Estimates for ideal, clean interfaces

{"compound": "tetragonal BaS3 (100) covered by trigonal CaZn2As2 (0001)", "method": "ML-r²SCAN+rVV10", "interface separation energy [J/m^2]": 0.67}
{"compound": "tetragonal AgTaF6 (001) covered by tetragonal Zr9S2 (001)", "method": "ML-r²SCAN+rVV10", "remark": "this method failed a lab check: work of separation", "interface separation energy [J/m^2]": 1.9}
{"compound": "orthorhombic Pt2Ge3 (201) covered by tetragonal Nb4N5 (001)", "method": "ML-r²SCAN+rVV10", "interface separation energy [J/m^2]": 1.5}
{"compound": "trigonal SrMg2Bi2 (10-11) covered by γ-Ni (100)", "method": "ML-r²SCAN+rVV10", "remark": "this method failed a lab check: work of separation", "interface separation energy [J/m^2]": 1.79}
{"compound": "R-3m SmSI(0001) on R-3m MgCN2(01-12)", "method": "ML-r²SCAN+rVV10", "interface separation energy [J/m^2]": 0.23}
{"compound": "Fm-3m ErSb(100) on P4/mmm FePt(001)", "method": "ML-r²SCAN+rVV10", "interface separation energy [J/m^2]": 2.67}
{"compound": "R-3m KPrTe2(10-14) on P2/c MgWO4(010)", "method": "ML-r²SCAN+rVV10", "interface separation energy [J/m^2]": 0.62}
{"compound": "Sn (100)–rock salt-type ScN (001) interface", "method": "ML-r²SCAN+rVV10", "remark": "this method failed its lab check", "work of interfacial separation per unit area [J/m^2]": 0.76}
{"compound": "CuZn(110) on Y-ended YB2(0001) (aluminium diboride structure)", "method": "ML-r²SCAN+rVV10", "remark": "this method has passed no lab check, and failed one on pairs that react", "work of interfacial separation per unit area [J/m^2]": 2.61}
{"compound": "tetragonal NbP (001) covered by face-centered cubic Al (110)", "method": "ML-r²SCAN+rVV10", "interface separation energy [J/m^2]": 3.32}
{"compound": "P6/mmm MgB2(10-11) on Pm-3m ScRh3(110)", "method": "ML-r²SCAN+rVV10", "interface separation energy [J/m^2]": 3.88}
{"compound": "L12 VRh3 (110) covered by trigonal Sb2Te (0001)", "method": "ML-r²SCAN+rVV10", "interface separation energy [J/m^2]": 2.55}